Surrogate-model predictions

Task: estimate the ML-estimated r2SCAN result for diffusing Cd interstitials with charge 0 in tetragonal ZrO2.
Answer: migration barrier 1.22 eV

Q: What does ML-r2SCAN give for Ti_int [+1] in SiC (3C)?
A: The migration enthalpy is 2.35 eV.